ML-r2SCAN+rVV10 gives a-Hf0.61In0.21Mg0.18O1.715 (remark: a learned potential made the glass) a formation energy per atom (E_form) of -3.2 eV per atom.